Surrogate-model predictions

Si-I, Co$_{i}$-V$_{Si}$ by ML-predicted hybrid DFT (HSE06) (remark: shallow levels aren't counted) -> (0/+) donor level above the valence band 0.13 eV
zinc-blende GaAs (space group F-43m), interstitial F next to interstitial Fe by ML-predicted hybrid DFT (HSE06) (remark: shallow levels aren't counted) -> (-/0) acceptor level above the valence band 1.08 eV